Estimates for ideal, clean interfaces

NbP (001)/SrCl2 (111) stack / estimated r2SCAN+rVV10 (remark: this method failed a lab check: work of separation) / work of separation (WoS): 0.8 J m-2
Pt (111)–Ru-terminated RuSi (111) interface / estimated r2SCAN+rVV10 (remark: this method has passed no lab check, and failed one on pairs that react) / interfacial cleavage energy: 3.78 J m-2
Ca (001)–rutile-structured GeO2 (100) interface / estimated r2SCAN+rVV10 (remark: this method failed a lab check: a work of adhesion's change between two substrates) / interfacial cleavage energy: 2.42 J m-2
Pd (111)/ScPt3 (111) stack / estimated r2SCAN+rVV10 / work of separation (WoS): 4.18 J m-2
ScSb (100)/YNiBi (100) stack / estimated r2SCAN+rVV10 (remark: this method failed a lab check: work of separation) / work of separation (WoS): 1.53 J m-2
Pm-3m SrHg(110) on R-3c LaAlO3(10-14) / estimated r2SCAN+rVV10 (remark: this method failed a lab check: work of separation) / work of separation (WoS): 1.15 J m-2
NbTe4 (110)/Ni5Ge3 (100) stack / estimated r2SCAN+rVV10 / work of separation (WoS): 1.69 J m-2
TmTl (111)/V2AlC (0001) stack / estimated r2SCAN+rVV10 / work of separation (WoS): 3.04 J m-2